# Output of a DFT surrogate for known or invented materials (not simulated directly)

Q: What does ML-r2SCAN with HSE06 band edges give for substitutional Al on the Si site in ordered MgSn0.5Si0.5P2 (space group I-4) (remark: further charges may be stable)?
A: The (0/−) thermodynamic transition level above the valence band edge is 0.22 eV.